A fitted model's guesses for possibly hypothetical materials (not first-principles results):

| formula | space group | theory | shear modulus μ [GPa] |
|---|---|---|---|
| Zn8P3PdRh3Au | P3m1 | ML-r2SCAN+rVV10 | 40 |
| Hf2Ru6B | P4/mmm | ML-r2SCAN meta-GGA | 131 |
| AlTeI | Pnma | ML-r2SCAN meta-GGA | 8 |
| RbInI2 | P21/c | ML-r2SCAN+rVV10 | 4.9 |
| Zr4In5Al2 | F222 | ML-r2SCAN meta-GGA | 64 |
| Li6Cu4H5I5O5 | Pnma | ML-r2SCAN meta-GGA | 12 |
| Be2ZnAsN | P4/mmm | ML-r2SCAN+rVV10 | 72 |
| CeIrAlB6 | Imm2 | ML-r2SCAN meta-GGA | 155 |
| LaMgAgAs2 | P3m1 | ML-r2SCAN meta-GGA | 35 |
| HfTi3Bi | C2/m | ML-r2SCAN meta-GGA | 47 |
| RbK2GdCr2O8 | C2 | ML-r2SCAN+U | 28 |
| Ba2SiTe3O | R3 | ML-r2SCAN meta-GGA | 11 |